Machine-learning estimates for known or invented materials

* CuTaS$_{3}$ [Pnma], Ta-on-Cu antisite defect (TaCu), in the growth that favours it most: ML-r2SCAN with HSE06 band edges (remark: further charges may be stable) formation energy with Fermi level in mid gap 1.1 eV
* SiC [P6$_{3}$mc], P-for-Si substitution (PSi): an ML model of the study of a defect (r2SCAN, against HSE06's band edges) (remark: further charges may be stable) defect's formation energy in mid-gap, under the growth that favours it 0.1 eV